Q: What does ML-r²SCAN+rVV10 with HSE06 band edges give for the Tl₂BeF₄ (100)/tetragonal HfO₂ (101) interface?
A: The valence band offset ΔE_v (positive if lower in HfO₂) is 0.3 eV.

Q: What does ML-r²SCAN+rVV10, from the Fermi surface give for Ac₂AsSe (P1, No. 1)?
A: The ⟨ħω_p⟩ is 3.6 eV.

Q: What does ML-HSE06 + SOC give for the MgTe/MgSTe (Te content 87.5%) heterojunction, (001) orientation, at the in-plane lattice constant of CdS₀.₂₅Te₀.₇₅ (remark: this method failed a lab check)?
A: The valence band offset ΔE_v (positive if lower in MgS₀.₁₂₅Te₀.₈₇₅) is 0.0 eV.

Q: What does ML-r²SCAN+U give for the (2-1-16) face of Ni₆In₂O₉ (R-3, No. 148)?
A: The E_vac − E_VBM is 5.2 eV.

Q: What does ML-r2SCAN meta-GGA give for Ni₅B₃ (P4/mmm, No. 123)?
A: The average linear thermal expansivity at T = 300 K is 10 ×10⁻⁶ K⁻¹.

Q: What does ML-r2SCAN meta-GGA give for a MgB₂ contact to AlGaAs₂ (001)?
A: The interfacial energy is 0.6 J/m^2.

Q: What does ML-HSE06 hybrid DFT give for K₃Cu₂MgF₉ (P4/mmm, No. 123)?
A: The predicted energy gap is 3.2 eV.

Task: estimate the ML-r²SCAN+rVV10 result for Rh(001) on TiC(001) (rock salt structure) (remark: this method failed a lab check).
Answer: work of separation 4.0 J/m^2

Q: What does ML-HSE06 hybrid DFT give for the (100) face of YAlTiO₅ (C2/c, No. 15) (from the bulk band edges)?
A: The E_vac − E_VBM is 7.6 eV.

Task: estimate the ML-r²SCAN+U result for Ti2V2Cr2Ni5O20 (C2/c) (remark: without LO-TO splitting).
Answer: ω_max(Γ) 959 cm^-1

Task: estimate the ML-DFT (PBEsol) result for MnPdSi (Pnma).
Answer: G 59 GPa

Q: What does ML-r²SCAN with HSE06 band edges give for a Zr-for-Y substitution (ZrY) in yttrium molybdate (Pba2, No. 32) (growth conditions giving the lowest defect formation energy) (remark: further charges may be stable)?
A: The defect formation energy with E_F halfway between the VBM and CBM is -0.4 eV.